monoclinic SnPu2O6 (space group Cm, No. 8) | ML-r²SCAN | predicted band gap E_g 0.77 eV
WSi2(001) (I4/mmm) contact on Cs2PbCl6(111) (Fm-3m) | ML-r2SCAN+rVV10 with HSE06 band edges (remark: this method failed a lab check) | n-SBH -0.06 eV
triclinic Cu3AuS2 (space group P1, No. 1), temperature: 300 | ML-r2SCAN+rVV10 | Tr(κ_L)/3 of the isotopically pure material at 300 K (BTE, r2SCAN functional) 0.94 W m⁻¹ K⁻¹
a-Ag12P79Te9 | ML-r2SCAN+rVV10 (remark: a learned potential made the glass) | formation energy per atom 0.12 eV/atom
HfPt3 deposited on AlGaN2(10-10) | ML-r²SCAN | areal energy density of the interface 1.77 J m-2
tetragonal Y2FeNi3Bi4 (space group P-4m2, No. 115) | ML-r²SCAN | G 24.3 GPa
Al0.5625Ga0.4375P0.6875Sb0.3125/SiGe (Ge content 87.5%) heterojunction on GaAs(110) | ML-HSE06 + spin-orbit coupling (remark: this method failed a lab check) | conduction band offset E_c(Si0.125Ge0.875) − E_c(Al0.5625Ga0.4375P0.6875Sb0.3125) -0.06 eV
rhombohedral NiZrN2 (space group R-3m, No. 166) | ML-r²SCAN | predicted band gap E_g 1.11 eV
amorphous 59La2O3-41Al2O3 (mol%) | ML-r²SCAN (remark: a learned potential made the glass) | static relative permittivity 18.9
V4Ga3Sn3Rh2 (space group P-62m) | ML-r²SCAN | ρ(300 K) 106 μΩ-cm
YNiBi(100) (F-43m) on top of Rb2TeCl6(100) (Fm-3m) | ML-r2SCAN+rVV10 with HSE06 band edges | valence band offset E_v(YNiBi) − E_v(Rb2TeCl6) 2.89 eV
crystalline HfC/amorphous HfSiO4 gate stack | ML-r²SCAN (remark: a learned potential made the glass) | unrelaxed W_ad 1.23 J m-2